Source of all values: a machine-learned model estimating the named method's output, not calculations or measurements. Some random noise has been added.

The ML-estimated HSE06 number for the binding energy (separated minus paired, all defects neutral) of the Ru_i defect and Zn occupying one Ge site side by side in germanium is 1.7 eV.
For the pair binding energy (energy of the isolated neutral defects minus that of the neutral pair) of a defect pair in SiGe (F-43m) with a single F interstitial next to a single Sc atom replacing Si, ML-estimated HSE06 yields 1.87 eV.
ML-estimated HSE06 puts the pairwise binding energy for one Al atom in an interstitial position in the first coordination shell of Zn on the Si sublattice in silicon (remark: all defects neutral) at 2.13 eV.
Density functional theory with ML-estimated HSE06 puts the total binding energy (fully separated minus clustered, neutral charge states throughout) for the vacancy-dopant cluster AsSeV in germanium at 3.8 eV.
The ML-estimated HSE06 result for the defect binding energy (pair and separate parts all uncharged, positive means bound) of the first-neighbour pair formed by the B_i defect and the F_i defect in germanium is 2.0 eV.
If you need the binding energy for interstitial N paired with a single vanadium atom replacing Si at nearest-neighbour distance in SiGe (remark: all defects neutral), ML-estimated HSE06 gives 2.45 eV.
The value we adopt for the ML-estimated HSE06 defect-defect binding energy of F substituting for Si and Sc at an interstitial site on neighbouring sites in SiGe (remark: all defects neutral) is 2.94 eV.
